| compound | symmetry | theory | remark | log moment slope with log volume |
|---|---|---|---|---|
| Cu₃Sc₂AlO₆ | #167 | ML-r2SCAN | - | 0.17 |
| FeB₇ | #44 | ML-r2SCAN | - | 1.86 |
| La5GaRu4C7 | P-42m | ML-r2SCAN | - | 3.70 |
| MnCo₆Mo | #38 | ML-r2SCAN | - | 1.15 |
| Y₅Cr₂As₇ | #206 | ML-r2SCAN | - | 0.58 |
| NdMnPO | #129 | ML-r2SCAN | 4f moments left out | 0.50 |
| Hf₂CrB₂ | #65 | ML-r2SCAN | - | 2.36 |
| BaCuSeF | #47 | ML-r2SCAN | - | 0.23 |
| Gd₃Ta₃Ni₄Sb₈ | #216 | ML-r2SCAN | - | 0.11 |
| Ni3Al2B2 | Cmmm | ML-r2SCAN | - | 2.77 |
| La₂Ce₆Zn₆Co | #1 | ML-r2SCAN | - | 2.88 |
| YMnIrGe2 | I-4m2 | ML-r2SCAN | - | 0.64 |
| Sr₂InCoO₆ | #6 | ML-r2SCAN | - | 0.47 |
| DyCuGe2 | P21/m | ML-r2SCAN | 4f moments left out | 0.70 |
| MgMn₂Ru₄O₁₁ | #15 | ML-r²SCAN+U | - | 0.48 |
| Hf₄RuSiP₂ | #6 | ML-r2SCAN | - | 3.65 |